Estimates for ideal, clean interfaces

crystal, functional, remark, ideal work of separation [J/m²]
tetragonal TiGa₃(112) grown on tetragonal Rb₂HgO₂(110), estimated r2SCAN+rVV10, this method failed a lab check: work of separation, 1.14
benitoite-type BaTiSi₃O₉(0001) grown on fluorite ThO₂(111), estimated r2SCAN+rVV10, -, 1.18
tetragonal CaHCl(001) grown on perovskite CaSnO₃(100), estimated r2SCAN+rVV10, -, 0.36
tetragonal TeO₂(100) grown on β-FeSi₂(010), estimated r2SCAN+rVV10, -, 1.22
P42/mnm V8N(100) on R-3m Bi2Te3(0001), estimated r2SCAN+rVV10, this method failed a lab check: work of separation, 2.32
cubic Laves phase YNi₂(110) grown on monoclinic MgWO₄(110), estimated r2SCAN+rVV10, this method failed a lab check: work of separation, 2.51
tetragonal MoSi₂(110) grown on trigonal Er₂O₂Se(0001), estimated r2SCAN+rVV10, this method failed a lab check: work of separation, 1.33
cubic Co₂MnSi(111) grown on cubic LaH₂(111), estimated r2SCAN+rVV10, -, 3.24
hexagonal InN(112̄0) grown on cubic ZnSe(110), estimated r2SCAN+rVV10, -, 0.73
hexagonal Re(101̄1) grown on tetragonal ZrH₂(101), estimated r2SCAN+rVV10, -, 3.81
tetragonal PdHg(101) grown on rhombohedral KLuS₂(101̄1), estimated r2SCAN+rVV10, this method failed a lab check: work of separation, 0.51
fcc Rh(111) grown on orthorhombic Ru₅Si₃(110), estimated r2SCAN+rVV10, -, 4.49
hcp Tl(101̄1) grown on tetragonal FePt(001), estimated r2SCAN+rVV10, -, 2.4
P63/m Nb3Se4(10-10) on P21/m NbSe3(001), estimated r2SCAN+rVV10, -, 1.4
WC-type MoP(101̄0) grown on tetragonal LaOCl(001), estimated r2SCAN+rVV10, this method failed a lab check: work of separation, 0.29
P4/nmm CuMnAs(001) on Cmcm TaB(111), estimated r2SCAN+rVV10, -, 3.76